# Surrogate-model predictions for materials that may not exist (not calculations)

Compound	Symmetry	Functional	Result
tetragonal Sc2WO6 (110) surface	P4_2/mnm, #136	ML-DFT-r2SCAN	F adsorption energy (r2SCAN) 0.54 eV
cubic ZnO (100) surface	Fm-3m, #225	an ML model of the study of adsorption in HSE06+D4 (starting from r2SCAN's structures)	O* adsorption energy ΔE_ads (hybrid DFT, HSE06+D4) 3.66 eV
rhombohedral Lu3Ti2MoC6 (01-18) surface	R-3m, #166	ML-RPBE	adsorption energy of atomic hydrogen at the GGA-RPBE level -0.98 eV
rhombohedral Bi3ScO6 (0001) surface	R-3, #148	an ML model of the study of adsorption in HSE06+D4 (starting from r2SCAN's structures)	H* adsorption energy ΔE_ads (hybrid DFT, HSE06+D4) 0.28 eV